Machine-learning estimates, not calculations

At the surrogate HSE06 level, the Sc_C-Sc_C pair in 4H-SiC shows a binding energy in the neutral charge state of 1.24 eV. At the estimated HSE06 level, interstitial Cr next to the O-on-N substitution in wurtzite GaN in P63mc shows a binding energy of the neutral pair of 0.37 eV. According to estimated HSE06, one Ga atom in place of a host Al atom with Mo at a site normally held by Al as its nearest neighbour in θ-Al2O3 in C2/m has a binding energy (positive if they attract) (Fermi level at the valence band's top) of -0.13 eV. According to surrogate HSE06, the first-neighbour pair formed by interstitial Co and one Te atom in place of a host O atom in polar orthorhombic HfO2 has an energy released by the reaction Te_O(0) + Co_i(-1) → Te_O–Co_i(-1) of 0.79 eV. At the ML-predicted HSE06 level, the In_Zr-W_Hf pair in Hf0.5Zr0.5O2 in hafnia's polar orthorhombic form, with Hf and Zr in alternate (001) planes shows a binding energy for In_Zr(0) + W_Hf(+2) → In_Zr–W_Hf(+2) of 0.19 eV. According to ML-HSE06, F on N's site next to Zn on Si's site in Si2N2O in Cmc21 has a pair binding energy at total charge +1 of 2.87 eV. At the ML-predicted HSE06 level, the Ba_Zr-Si_O complex in monoclinic ZrO2 in P21/c shows a binding energy (positive if they attract) (Ba_Zr(-2) + Si_O(-2) → Ba_Zr–Si_O(-4)) of -0.69 eV. At the estimated HSE06 level, As on Si's site next to interstitial Cu in α-quartz SiO2 shows a binding energy associated with As_Si(0) + Cu_i(+1) → As_Si–Cu_i(+1) of 0.97 eV. According to surrogate HSE06, tungsten on the boron site paired with a beryllium atom at an interstitial site in c-BN has a binding energy of the complex formed via W_B(+2) + Be_i(+2) → W_B–Be_i(+4) of -1.94 eV. At the ML-estimated HSE06 level, a single N atom replacing S as a nearest neighbour of an interstitial Be atom in 2H-MoS2 in P63/mmc shows an energy released by the reaction N_S(-1) + Be_i(+2) → N_S–Be_i(+1) of 2.33 eV. According to ML-estimated HSE06, substitutional Na on the Si site adjacent to an interstitial H atom in β-Si3N4 has a binding energy (positive if they attract) (Na_Si(-1) + H_i(+1) → Na_Si–H_i(0)) of 2.01 eV. At the ML-HSE06 level, Mo on W's site next to interstitial Fe in 2H-WSe2 in P63/mmc shows a defect-pair binding energy for Mo_W(0) + Fe_i(+2) → Mo_W–Fe_i(+2) of -0.04 eV. According to ML-estimated HSE06, an extra H atom between lattice sites paired with a single H interstitial at nearest-neighbour distance in cubic Y2O3 in Ia-3 has a neutral-state association energy of 4.28 eV. According to surrogate HSE06, interstitial C next to interstitial Cr in zinc-blende GaAs in F-43m has a binding energy associated with C_i(0) + Cr_i(0) → C_i–Cr_i(0) of 1.35 eV. At the surrogate HSE06 level, the Li_Zn-Sn_Zn pair in zinc-blende ZnSe shows a binding energy of the neutral pair of 1.99 eV. According to ML-predicted HSE06, a nearest-neighbor pair of Si substituting for O and Nb at a Ti site in anatase (TiO2) has a stabilization energy of the pair in Nb_Ti(+1) + Si_O(+2) → Nb_Ti–Si_O(+3) of 0.02 eV. According to estimated HSE06, gallium in place of one silicon atom beside a B_Si substitution in Si-I has a binding energy of the neutral pair of 0.2 eV.